Formula	Space group	Functional	Highest longitudinal piezoelectric charge constant d [pC/N]
BaSrAgBi	F-43m	ML-r²SCAN+rVV10 and r²SCAN	1.8
tetragonal manganese gallium vanadium oxide (MnGaVO6)	P4_2nm	ML-r²SCAN+U and HSE06	2.9
Mg3CdTe4	P-43m	ML-r²SCAN+rVV10 and r²SCAN	4.0
SnTiO3	Cc	ML-r²SCAN+U and HSE06	62.3
BeGaAlTeSe3	P1	ML-r²SCAN+rVV10 and r²SCAN	1.9
trigonal NbAl3Ra3Si2O14	P321	ML-r2SCAN meta-GGA	5.9
trigonal Na2CN2	P312	ML-r2SCAN meta-GGA	4.4
monoclinic NaMgSiO4H	P2_1	ML-r2SCAN meta-GGA	2.2
triclinic Bi2Si4O11	P1	ML-r2SCAN meta-GGA	13.1
monoclinic La3SbS6	P2_1	ML-r²SCAN+rVV10 and r²SCAN	14.4
monoclinic ordered BeSiAs1.5P0.5	C2	ML-r2SCAN meta-GGA	1.3
rhombohedral In3Sc3Lu2B8O24	R32	ML-r²SCAN+U and HSE06	2.2
cubic calcium mercury telluride (Ca3HgTe4)	P-43m	ML-r²SCAN+rVV10 and r²SCAN	19.3
KYSiS4	P21	ML-r²SCAN+rVV10 and r²SCAN	5.8
tetragonal zinc manganese selenide (Zn3MnSe4)	I-42m	ML-r²SCAN+rVV10 and r²SCAN	0.5
Cd4Se3S	Pm	ML-r²SCAN+rVV10 and r²SCAN	7.7
monoclinic In2Ag2SiS6	Cc	ML-r2SCAN meta-GGA	8.6
cubic lithium aluminum chromium selenide (LiAlCr4Se8)	F-43m	ML-r²SCAN and HSE06	1.1
Ag2GeTeS2	Aem2	ML-r²SCAN+rVV10 and r²SCAN	7.9
tetragonal calcium hafnium vanadium sulfide (CaHfV2S8)	I-4m2	ML-r2SCAN meta-GGA	1.6
triclinic tin molybdenum sulfide (Sn4Mo3S18)	P1	ML-r²SCAN+rVV10 and r²SCAN	6.9
orthorhombic titanium tungsten nitride (Ti3WN6)	Cmc2_1	ML-r2SCAN meta-GGA	6.2
rhombohedral aluminum sulfide (Al7S10)	R32	ML-r²SCAN+rVV10 and r²SCAN	1.9
monoclinic Ga2SiS3	Pm	ML-r2SCAN meta-GGA	5.4